Values estimated by a neural network for materials that may not exist (not first-principles results):

ML-r²SCAN+U predicts that Ba3Sr3Mn7Fe12Tc6O46 in P6_3/mmc has an estimated band gap Eg of 0.6 eV. ML-DFT (r2SCAN) predicts that BaHf15O31 in P1 has an estimated band gap Eg of 4.6 eV. ML-DFT (r2SCAN) gives Tc3Ta2Si4 in C2 an estimated band gap Eg of 0.0 eV. ML-r²SCAN+rVV10 gives Cs2N2Te in R-3m an estimated band gap Eg of 1.6 eV. ML-DFT (r2SCAN) predicts that Sc3Pd2Au2 in C2/m has an estimated band gap Eg of 0.0 eV. ML-DFT (r2SCAN) predicts that La3In4 in R-3 has an estimated band gap Eg of 0.0 eV. ML-r²SCAN+rVV10 gives Nb3PoO3 in P6_3/m an estimated band gap Eg of 0.0 eV. ML-DFT (r2SCAN) predicts that LaPd6Sc3 in P63mc has an estimated band gap Eg of 0.0 eV. ML-DFT (r2SCAN) predicts that Zn2WAuF12 in P2_1/c has an estimated band gap Eg of 1.3 eV. ML-DFT (r2SCAN) predicts that Ba3Co2V2H3F in Imm2 has an estimated band gap Eg of 0.0 eV. ML-DFT-PBEsol predicts that CrNbSe4 in Pmm2 has an estimated band gap Eg of 0.0 eV. ML-DFT (r2SCAN) predicts that V4MoSn3 in I4mm has an estimated band gap Eg of 0.0 eV. ML-DFT (r2SCAN) predicts that Nb5Si2As in I4/mcm has an estimated band gap Eg of 0.0 eV. ML-DFT (r2SCAN) gives Pd3Os4 in R-3m an estimated band gap Eg of 0.0 eV. ML-DFT (r2SCAN) gives Ca2LaGa3 in Cmmm an estimated band gap Eg of 0.0 eV. ML-DFT (r2SCAN) predicts that Al5Rh2In2 in Cmce has an estimated band gap Eg of 0.0 eV. ML-DFT (r2SCAN) gives ZrTa3Ni3Rh3 in Fmm2 an estimated band gap Eg of 0.0 eV. ML-DFT (r2SCAN) gives Ca4Si2TeO7 in Cm an estimated band gap Eg of 3.5 eV. ML-r²SCAN+rVV10 gives NaCeAgSe3 in P2_1/m an estimated band gap Eg of 0.5 eV. ML-DFT (r2SCAN) gives La2Cu3ZnGa4 in Cmm2 an estimated band gap Eg of 0.0 eV. ML-DFT (r2SCAN) predicts that La3DyCu2Rh6 in P6_3/mmc (remark: 4f levels left out) has an estimated band gap Eg of 0.0 eV. ML-DFT (r2SCAN) gives VW4Si10 in I4/mmm an estimated band gap Eg of 0.0 eV. ML-r²SCAN+rVV10 gives TaAsPdO2F7 in P-6m2 an estimated band gap Eg of 0.7 eV. ML-DFT (r2SCAN) predicts that NiAu2Zn in P4/mmm has an estimated band gap Eg of 0.0 eV. ML-DFT (r2SCAN) gives UMn6Ni20As9 in P6mm an estimated band gap Eg of 0.0 eV. ML-DFT (r2SCAN) gives La5Ge3P in P6_3/mcm an estimated band gap Eg of 0.0 eV. ML-DFT (r2SCAN) gives Ni5(VO4)4 in P-1 an estimated band gap Eg of 0.3 eV. ML-r²SCAN+rVV10 predicts that CaLa6BiN6 in Pbcm has an estimated band gap Eg of 0.0 eV. ML-DFT (r2SCAN) predicts that Y7ZrCo3 in R3 has an estimated band gap Eg of 0.0 eV. ML-DFT (r2SCAN) predicts that BaRuAuP in P4/nmm has an estimated band gap Eg of 0.0 eV. ML-DFT-PBEsol gives MnNi2Bi in Fm-3m an estimated band gap Eg of 0.0 eV. ML-DFT (r2SCAN) predicts that CaTiON in P-1 has an estimated band gap Eg of 0.0 eV.